ML-DFT-r2SCAN gives hexagonal Ag2ZrF6 (space group P-62m) a maximum energy harvesting figure of merit of 4.39 GPa. ML-r2SCAN+U and HSE06 predicts that orthorhombic ZnVOF4 (space group Fdd2) has a maximum energy harvesting figure of merit of 1.88 GPa. ML-DFT-r2SCAN gives Rb2CdGe2S6 (space group Cc) a maximum energy harvesting figure of merit of 0.70 GPa. ML-DFT-r2SCAN predicts that cubic Ac3Sb5O12 (space group I-43m) has a maximum energy harvesting figure of merit of 0.25 GPa. ML-r2SCAN+U and HSE06 predicts that triclinic Mg2FeSeO6 (space group P1) has a maximum energy harvesting figure of merit of 6.36 GPa. ML-r2SCAN+rVV10 and r2SCAN gives orthorhombic BaHg2S3 (space group Imm2) a maximum energy harvesting figure of merit of 3.23 GPa. ML-DFT-r2SCAN gives tetragonal Ag2SO4 (space group I-42m) a maximum energy harvesting figure of merit of 0.54 GPa. ML-DFT-r2SCAN gives rhombohedral Na7NbO6 (space group R3) a maximum energy harvesting figure of merit of 2.04 GPa. ML-DFT-r2SCAN gives Ba7Br2F12 (space group P-6) a maximum energy harvesting figure of merit of 0.71 GPa. ML-r2SCAN+rVV10 and r2SCAN gives hexagonal SrCdAs2 (space group P-62m) a maximum energy harvesting figure of merit of 0.40 GPa. ML-r2SCAN+rVV10 and r2SCAN gives tetragonal Ca4SbPO (space group I4mm) a maximum energy harvesting figure of merit of 0.59 GPa. ML-DFT-r2SCAN predicts that Ru2Si3 (space group P-4c2) has a maximum energy harvesting figure of merit of 9.84 GPa. ML-DFT-r2SCAN gives tetragonal Au2InBS4 (space group I-42m) a maximum energy harvesting figure of merit of 1.67 GPa. ML-DFT-r2SCAN gives Li7VO6 (space group R3) a maximum energy harvesting figure of merit of 7.83 GPa. ML-DFT-r2SCAN predicts that monoclinic Mg2Al3Ag3Hg4Te12 (space group C2) has a maximum energy harvesting figure of merit of 0.23 GPa. ML-DFT-r2SCAN gives monoclinic Cd3Cu6SiGe10S27 (space group C2) a maximum energy harvesting figure of merit of 0.37 GPa.